Approximate values from a learned model for possibly hypothetical materials.

interface between Sc(0001) and B-terminated aluminium diboride-type HfB2(0001); ML-r2SCAN+rVV10 (remark: this method failed a lab check); work of separation 6.07 J/m²
Ni1 Pt1 W1(105) surface (Imma); ML-r2SCAN; work function 5.06 eV
MgAg2Au (P4/mmm); ML-r2SCAN; energy of formation -0.25 eV per atom
melt-quenched amorphous (HfO2)0.678(ZrO2)0.23(Bi2O3)0.066(In2O3)0.027; ML-r2SCAN with HSE06's shift (remark: a learned potential made the glass; this method failed a lab check); predicted Tauc gap 4.45 eV